These calculated values have been blurred a little, so none is exact

polar orthorhombic HfO2, nearest-neighbour configuration of a single O vacancy and a vacancy on the O sublattice | approximate HSE06 | complex binding energy for total charge -4: 0.41 eV